Estimates, from a fitted model

Columns: ML-estimated Young's modulus [GPa]; ML-estimated Debye temperature [K]
Hf1 Ir1 Nb1 (No. 229): 250 305
Cr0.43Zr0.57N0.73 (Fm-3m): 300 538
Nb0.42Fe0.58: 240 425
Ta0.87Fe0.13: 220 275
C1 S1 Sb2: 35 186
Re0.1Pt0.9: 210 242
HfNiSb: 160 284
Fe0.8Mn0.2Pt: 230 306
Ta0.4V0.6C: 490 727
TiSi0.02Ge1.95: 210 461
MgFe2B1.94Ge0.06: 230 591
Cu1 N2 Ni1 Sr2: 110 337
AlBFe: 270 674
Zr2InC0.2N0.8: 200 394
B1 Ru2: 320 481
SrCu0.7Ni1.3As2: 90 257